Neural-network predictions for real and hypothetical materials:

We ran ML-r2SCAN+rVV10 on the Se2I2 (311) surface (space group Aea2) and found that its E_surf is 0.19 J m⁻².

When ZnMgWHfN4 (space group Pm) is calculated with ML-DFT-r2SCAN, the estimated bandgap energy is 0.42 eV.

When the CsLaPdO3 (110) surface (space group P-42_1c) is calculated with ML-r2SCAN+U, the E_surf is 0.80 J m⁻².

We ran ML-r2SCAN+rVV10 on glassy Ga0.45B0.31In0.24O1.5 (remark: a learned potential made the glass) and found that its per-atom formation energy is -2.12 eV per atom.

We ran ML-DFT-r2SCAN on CuCsO2 (space group C2/m) and found that its formation energy is -1.03 eV per atom.

When the Y4Zr3O12 (001) surface (space group P-1) is calculated with ML-DFT-r2SCAN, the E_surf is 1.26 J m⁻².

When KHo(SiO3)2 (space group C2/c) is calculated with ML-DFT-r2SCAN, the ε(0) is 7.9.

We ran ML-r2SCAN+rVV10 on Cs2Sn2Be3 (space group Pnma) (calculated at 300 K) and found that its isotopically pure κph is 1.47 W/m-K.

When NiAl(110) on YAlO3(001) is calculated with ML-r2SCAN+rVV10 with HSE06 band edges, the n-type Schottky barrier is 3.33 eV.

When the CrN2 (0001) surface (space group P6_3/mmc) (from the bulk band edges) is calculated with ML-DFT-HSE06, the VBM depth below vacuum is 7.27 eV.

When Ta7Ge8H34C8S2N7 (space group P1) is calculated with ML-DFT-HSE06, the estimated bandgap energy is 1.85 eV.

When SrZrxTi1−xO3 (x = 0.25)/Sr0.5Ca0.5Zr0.75Ti0.25O3 grown on PrScO3(001) is calculated with an ML model of a dielectric-dependent hybrid with spin–orbit coupling (remark: this method failed a lab check), the conduction band offset (Sr0.5Ca0.5Zr0.75Ti0.25O3 relative to SrZr0.25Ti0.75O3) is 0.72 eV.

We ran ML-r2SCAN+rVV10 with HSE06 band edges on the Ni(100)–single-layer phosphorene interface (remark: this method failed a lab check) and found that its n-type Schottky barrier is 0.52 eV.

When an orthorhombic Fe3Al2Si4(001)/rock-salt NaI(100) junction is calculated with ML-r2SCAN+rVV10 (remark: this method failed a lab check), the work of separation W_sep is 0.62 J m⁻².

When MgSiAs2 (space group I-42d) is calculated with ML-GW (G₀W₀@r2SCAN), the estimated bandgap energy is 2.11 eV.

When the NbHfGe (100) surface (space group Pnma) is calculated with ML-DFT-r2SCAN, the E_surf is 2.39 J m⁻².

When Zn5In2Te8 (space group C2) is calculated with ML-DFT-HSE06, the estimated bandgap energy is 1.71 eV.

When a crystalline Hf3AlC4 gate electrode on ZrO2 is calculated with ML-DFT-r2SCAN (remark: a learned potential made the glass; this method failed a lab check), the eWF is 3.69 eV.

We ran ML-DFT-r2SCAN on Ni2SiO4 (space group Pna2_1) and found that its compression modulus is 161 GPa.

When Cu2HgSiTe4 (space group P-42m) is calculated with ML-r2SCAN+rVV10, the estimated bandgap energy is 0.09 eV.

When the (211) surface of LiZn2 (space group Fd-3m) is calculated with ML-DFT-r2SCAN, the E_surf is 1.00 J m⁻².

When AlxGa1−xP (x = 0.8125)/GaAs1−xPx (x = 0.125) grown on GaAs(001) is calculated with ML-HSE06 with spin–orbit coupling (remark: this method failed a lab check), the valence band offset (Al0.8125Ga0.1875P relative to GaAs0.875P0.125) is -0.76 eV.

We ran an ML model of a dielectric-dependent hybrid with spin–orbit coupling on β-(AlxGa1−x)2O3 (x = 0.375)/β-Al1.25In0.25Ga0.5O3 grown on β-Al0.5Ga1.5O3(001) (remark: this method failed a lab check) and found that its valence band offset (β-Al0.75Ga1.25O3 relative to β-Al1.25In0.25Ga0.5O3) is 0.13 eV.

We ran ML-DFT-r2SCAN on Na2Ru3Br9 (space group C2/m) and found that its ε∞ (r2SCAN) is 5.69.

We ran ML-HSEsol on Mg2SSe (space group R3m) and found that its estimated bandgap energy is 3.72 eV.

We ran ML-DFT-r2SCAN on Ag2NiCl2F2 (space group Fmmm) and found that its formation energy is -1.20 eV per atom.

We ran ML-r2SCAN with HSE06 band edges on interstitial Rb in Rb3(CO3)F (space group R-3c) (remark: further charges may be stable) and found that its trap level Et − Ev (+/0) is 4.86 eV.

We ran ML-DFT-r2SCAN on glassy Ge0.42Si0.32Al0.26O1.87 (remark: a learned potential made the glass) and found that its low-frequency dielectric constant is 5.52.

We ran ML-DFT-HSE06 on BaZn4O5 (space group P3m1) and found that its ε_inf is 3.86.

When Ba5GeN2 (space group P-62c) is calculated with ML-DFT-r2SCAN, the estimated bandgap energy is 0.00 eV.

When amorphous Sb59Ge4Te30Se7 is calculated with ML-r2SCAN+D3 (remark: a learned potential made the glass), the ΔE_form is 0.00 eV per atom.

We ran ML-r2SCAN+rVV10 on glassy SiMgBOxNy (Si:Mg:B = 57:31:12, O:N = 42:58) (remark: a learned potential made the glass) and found that its density ρ is 2.79 g/cm^3.